Estimates from a network trained on simulations for known or invented materials (not first-principles results)

With ML-r²SCAN, we obtain for Li3Sc2Al15 (space group R-3m) an imaginary part of the interband dielectric function at 1 eV of 61.

With ML-r²SCAN, we obtain for Cu7 Ge3 Zn2 (space group R-3m, No. 166) an imaginary part of the interband dielectric function at 1 eV of 44.

Calculations on Ag1 Cu4 Y5 (space group P4/mmm, No. 123) with ML-r²SCAN yield an imaginary part of the interband dielectric function at 1 eV of 25.

Calculations on Ge1 Pd5 Te1 (space group P4/mmm, No. 123) with ML-r²SCAN yield an imaginary part of the interband dielectric function at 1 eV of 32.

With ML-r²SCAN, we obtain for Al4 Sn1 Ta1 Ti6 V2 (space group R-3m, No. 166) an imaginary part of the interband dielectric function at 1 eV of 34.

With ML-r²SCAN, we obtain for Ce3Zr5Ti6N5 (space group Ibam) an imaginary part of the interband dielectric function at 1 eV of 37.

Calculations on Ge1 Pd6 W1 (space group P4/mmm, No. 123) with ML-r²SCAN yield an imaginary part of the interband dielectric function at 1 eV of 41.

With ML-r²SCAN, we obtain for Ag1 Ba1 In4 Nb1 Rh2 (space group Pmmm, No. 47) an imaginary part of the interband dielectric function at 1 eV of 31.

With ML-r²SCAN, we obtain for Co1 Sc1 Sn1 Zn1 (space group F-43m, No. 216) an imaginary part of the interband dielectric function at 1 eV of 35.

With ML-r²SCAN, we obtain for LaAg9Si2 (space group P4/mmm) an imaginary part of the interband dielectric function at 1 eV of 43.

Calculations on In1 Ni2 Sn2 (space group Pmmn, No. 59) with ML-r²SCAN yield an imaginary part of the interband dielectric function at 1 eV of 38.

With ML-r²SCAN, we obtain for Rh6 Sc1 Sn4 (space group P-6m2, No. 187) an imaginary part of the interband dielectric function at 1 eV of 36.

With ML-r²SCAN, we obtain for B1 Pt3 Zr5 (space group P6_3/mcm, No. 193) an imaginary part of the interband dielectric function at 1 eV of 40.

With ML-r²SCAN, we obtain for Ba2 F1 Pt1 (space group P4/mmm, No. 123) an imaginary part of the interband dielectric function at 1 eV of 1.2.

With ML-r²SCAN, we obtain for Ag2 Au1 In15 Rh18 (space group I-4m2, No. 119) an imaginary part of the interband dielectric function at 1 eV of 30.

With ML-r²SCAN, we obtain for PdPt2 (space group Pnma) an imaginary part of the interband dielectric function at 1 eV of 55.

With ML-r²SCAN, we obtain for Nb1 Y1 Zn1 (space group P4/nmm, No. 129) an imaginary part of the interband dielectric function at 1 eV of 31.

With ML-r²SCAN, we obtain for Ba2AgGa (space group P4/mmm) an imaginary part of the interband dielectric function at 1 eV of 26.

With ML-r²SCAN, we obtain for Au1 In1 Ni1 Sc1 (space group F-43m, No. 216) an imaginary part of the interband dielectric function at 1 eV of 26.

Calculations on Al4 Mg1 Ru1 Si2 (space group P4/mmm, No. 123) with ML-r²SCAN yield an imaginary part of the interband dielectric function at 1 eV of 26.

Calculations on B2 Co2 La1 N1 (space group I4/mmm, No. 139) with ML-r²SCAN yield an imaginary part of the interband dielectric function at 1 eV of 25.

With ML-r²SCAN, we obtain for MgY12Cu7 (space group R-3) an imaginary part of the interband dielectric function at 1 eV of 40.

With ML-r²SCAN, we obtain for B1 Ba1 Mg3 (space group Imma, No. 74) an imaginary part of the interband dielectric function at 1 eV of 25.

Calculations on LaRh2Pt3 (space group Cmmm) with ML-r²SCAN yield an imaginary part of the interband dielectric function at 1 eV of 49.